Neural-network predictions:

Pb (100)/ML α-In₂Se₃ (tetrahedral In down) contact
functional: ML-r²SCAN+rVV10
unrelaxed separation energy per unit area: 0.3 J/m^2

monolayer arsenene on Nb(110)
functional: ML-r²SCAN+rVV10
unrelaxed separation energy per unit area: 2.8 J/m^2

AuAl₂ (111)/ML InSe contact
functional: ML-r²SCAN+rVV10
unrelaxed separation energy per unit area: 0.5 J/m^2

Cu₃Au (111)/ML HfSe₂ contact
functional: ML-r²SCAN+rVV10
unrelaxed separation energy per unit area: 0.8 J/m^2

PtTe₂/ML WSSe (S side down) contact
functional: ML-r²SCAN+rVV10
unrelaxed separation energy per unit area: 0.3 J/m^2

RhTe₂/ML PbI₂ contact
functional: ML-r²SCAN+rVV10
unrelaxed separation energy per unit area: 0.2 J/m^2

Hf (101̄0)/ML PtTe₂ contact
functional: ML-r²SCAN+rVV10
unrelaxed separation energy per unit area: 3.0 J/m^2

HfSiS/ML SnS₂ contact
functional: ML-r²SCAN+rVV10
unrelaxed separation energy per unit area: 0.2 J/m^2

monolayer PtS2 on PtTe
functional: ML-r²SCAN+rVV10
unrelaxed separation energy per unit area: 0.3 J/m^2

As (011̄2)/ML MoSSe (Se side down) contact
functional: ML-r²SCAN+rVV10
unrelaxed separation energy per unit area: 0.4 J/m^2

Nb₂CS₂/ML PtS₂ contact
functional: ML-r²SCAN+rVV10
unrelaxed separation energy per unit area: 0.3 J/m^2

monolayer MoTe2 on TiS2
functional: ML-r²SCAN+rVV10
unrelaxed separation energy per unit area: 0.3 J/m^2

Ni (111)/ML WSSe (Se side down) contact
functional: ML-r²SCAN+rVV10
unrelaxed separation energy per unit area: 1.0 J/m^2

Ni (111)/ML arsenene contact
functional: ML-r²SCAN+rVV10
unrelaxed separation energy per unit area: 1.7 J/m^2

TaSe₂/ML arsenene contact
functional: ML-r²SCAN+rVV10
unrelaxed separation energy per unit area: 0.3 J/m^2

monolayer WSe2 on Ag(100)
functional: ML-r²SCAN+rVV10
unrelaxed separation energy per unit area: 0.7 J/m^2

TaS₂/ML MoTe₂ contact
functional: ML-r²SCAN+rVV10
unrelaxed separation energy per unit area: 0.4 J/m^2

Pt (100)/ML Bi₂Te₃ contact
functional: ML-r²SCAN+rVV10
unrelaxed separation energy per unit area: 2.5 J/m^2

NiSi₂ (110)/ML BiOI contact
functional: ML-r²SCAN+rVV10
unrelaxed separation energy per unit area: 0.3 J/m^2

NiAl (110)/ML PdS₂ contact
functional: ML-r²SCAN+rVV10
unrelaxed separation energy per unit area: 1.7 J/m^2

monolayer BiOCl on Pb(111)
functional: ML-r²SCAN+rVV10
unrelaxed separation energy per unit area: 0.3 J/m^2

RhTe₂/ML GaSe contact
functional: ML-r²SCAN+rVV10
unrelaxed separation energy per unit area: 0.3 J/m^2

Co (101̄0)/ML Sb₂Te₃ contact
functional: ML-r²SCAN+rVV10
unrelaxed separation energy per unit area: 2.3 J/m^2

Sn (100)/ML ZrS₃ contact
functional: ML-r²SCAN+rVV10
unrelaxed separation energy per unit area: 0.4 J/m^2

TiSe₂/ML MoSi₂N₄ contact
functional: ML-r²SCAN+rVV10
unrelaxed separation energy per unit area: 0.3 J/m^2

Pd (110)/ML MoTe₂ contact
functional: ML-r²SCAN+rVV10
unrelaxed separation energy per unit area: 1.7 J/m^2

monolayer PtS2 on ZrSiS
functional: ML-r²SCAN+rVV10
unrelaxed separation energy per unit area: 0.3 J/m^2

Cu (100)/ML BiOBr contact
functional: ML-r²SCAN+rVV10
unrelaxed separation energy per unit area: 0.5 J/m^2

Ca₂N/ML PdSe₂ contact
functional: ML-r²SCAN+rVV10
unrelaxed separation energy per unit area: 2.7 J/m^2

Pb (110)/ML Bi₂Se₃ contact
functional: ML-r²SCAN+rVV10
unrelaxed separation energy per unit area: 0.5 J/m^2

Pb (110)/ML MoSi₂N₄ contact
functional: ML-r²SCAN+rVV10
unrelaxed separation energy per unit area: 0.3 J/m^2

monolayer SnS on Pt3Sn(111)
functional: ML-r²SCAN+rVV10
unrelaxed separation energy per unit area: 1.7 J/m^2